ML-DFT-r2SCAN predicts that Pd5GeBi4 (space group I4) has a states at Fermi level with spin-orbit coupling of 0.405 per eV per atom.

ML-DFT-r2SCAN gives intermetallic Sc4Al8Ga3Ni6 (space group R-3m) a formation energy with spin-orbit coupling of -0.59 eV/atom.

ML-DFT-r2SCAN predicts that intermetallic CaPd4CuGa2 (space group R-3m) has an elastic constant (C13) of 61 GPa.

ML-DFT-r2SCAN gives Ti6BiZn (space group I4/mmm) an interband ε2 (1.25 eV) of 31.7.